Output of a DFT surrogate for known or invented materials (not first-principles results).

1. KPrS4Si [P21, monoclinic]: ML-DD-RSH-CAM (remark: 4f levels left out) estimated band gap 4.6 eV
2. CsLiSe3Th [Cmcm, orthorhombic]: ML-HSE06 hybrid DFT estimated band gap 3.2 eV
3. ClNaO2 [C2/c, monoclinic]: ML-HSE06 hybrid DFT estimated band gap 4.2 eV
4. Ba2Cr7O14 [R-3m]: ML-HSE06 hybrid DFT estimated band gap 0.1 eV